Estimates, from a fitted model

Columns: ML-estimated band gap [electron volts]; ML-estimated thermal conductivity k [W/(m K)]; ML-estimated Debye temperature [K]; ML-estimated highest phonon frequency [cm⁻¹]; ML-estimated modulus of compression [GPa]
P4/mnc Cs4CdI6 is 4.17 0.363 95 130 10.1
R3m Fe0.1Cr0.9AgSe2 is 0.56 0.492 180 270 59
K2As8S3 is 1.74 1.35 180 360 17.1
Si0.02Ge0.98 is 0.74 16.8 370 360 74
Bi2SCl2O11 is 4.42 1.00 230 1200 35.8
PtCuSe0.2S1.8 is 0.83 3.11 250 380 98
HgBr0.02I0.98 is 2.30 0.465 96 190 15.1
NaZnH5C2V0.2P1.8O6 is 3.53 1.74 390 2800 36.4
La0.77Y0.23H3 is 2.08 3.34 420 1600 69
CuBSe2 is 3.01 5.7 340 610 99
Cm ZnTa2V2O11 is 2.59 2.40 390 1000 109
Sr2GeO3F2 is 5.56 2.24 380 820 75
ZnW0.91Mo0.09O4 is 3.50 2.53 370 910 151
P-6m2 Sn0.08W0.92Se2 is 1.51 15.2 220 320 48.4
La2CuWO6 is 1.36 1.93 340 730 131
Ag2SiSe3 is 1.86 0.216 180 460 46.8